{"compound": "Ge₆TePt₃Se₂O₁₂", "space_group": "#4", "method": "ML-r²SCAN+rVV10", "predicted energy gap [eV]": 1.48}
{"compound": "palladium platinum sulfide Pd₇Pt₇S₈", "space_group": "#198", "system": "(111) surface", "method": "an ML model of the study of adsorption in HSE06+D4 (starting from r²SCAN's structures)", "OH adsorption energy (HSE06+D4) [eV]": 0.13}
{"compound": "intermetallic La₂Pd₃AlRu₄", "space_group": "#216", "method": "ML-r2SCAN", "intraband plasma frequency [eV]": 2.89}
{"compound": "Pt₂Ge/Si (111) interface, with interfacial Al", "method": "ML-r2SCAN", "specific interfacial energy [J/m²]": -0.63}